README: all listed values are machine-learned estimates of what the stated method would give and should not be cited as calculations or measurements. Some random noise has been added.

Based on ML-estimated r²SCAN+rVV10, the film-substrate work of separation (including relaxation, with the impurity remaining on the surface where it is more stable) for Ag(111)/PtCoO2(01-12) with 1.0e15 atoms/cm² of H between film and substrate (remark: this method has passed no lab check, and failed one on pairs that react) is estimated at 1.4 J/m2.
If ML-estimated HSE06 is used for a nearest-neighbor Mn(Si)–W(Si) pair in diamond cubic Si (Fd-3m), the resulting binding energy (positive if they attract) (between neutral defects) is 1.8 eV.
With the ML-estimated r2SCAN functional, the dopant segregation energy for Mg on a host lattice site at the junction of Pt (fcc) and Si(001) (remark: an idealized interface) works out to -3.4 eV.
System: substitutional Ba on the In site paired with B at an interstitial site in CuAu-I ordered In0.5Ga0.5As (#115, ordered arrangement of the alloy atoms); functional: ML-estimated HSE06; binding energy for neutral defects (> 0 is attractive): 1.4 eV.
With the ML-estimated r²SCAN+rVV10 functional, the relaxed separation work for the interface between W(110) and YF3(001) containing 5.7 atoms of Si per square nanometre (remark: this method failed a lab check: a work of adhesion's change between two substrates) works out to about 0.58 J/m2.
In the case of Bi on N's site next to Mg on Ga's site in wurtzite GaN (P63mc), the binding energy (positive if they attract) (between neutral defects) from ML-estimated HSE06 is 1.4 eV.
For a system consisting of LaPO4(010) coated with Sb(0001), with 12.4 atoms of O per square nanometre at the boundary (remark: not checked against measurements), the ML-estimated r2SCAN relaxed separation energy per unit area is 0.10 J/m2.
The ML-estimated HSE06 binding energy of the complex for neutral defects (positive = bound) for the scandium-palladium pair (ScAl–PdAl) in B3 AlAs is 0.9 eV.
ML-estimated HSE06 puts the pair binding energy for neutral pair from neutral constituents (positive = bound) for the Zn–Ca complex (Zn_Si–Ca_Si) in diamond cubic Si (Fd-3m, no. 227) at 2.0 eV.
With the ML-estimated r2SCAN functional, the relaxed interfacial work of separation for Be(0001) on NiSi2(110) with F at 9.8 atoms per nm² where the two meet (remark: not checked against measurements) works out to 0.8 J/m2.
Modelling one vanadium atom in an interstitial position at the interface of Si(001) with an overlayer of Lu0.8Ti0.2O1.6 (remark: an idealized interface; a learned potential made the glass) with ML-estimated r2SCAN, one finds that the interfacial segregation energy (energy at the preferred interface site, taking the semiconductor interior as zero) is about -1.43 eV.
According to ML-estimated HSE06, the binding energy (neutral defects, positive if bound) for Ge on Sc's site next to H on O's site in cubic Sc2O3 (Ia-3) equals 2.29 eV.
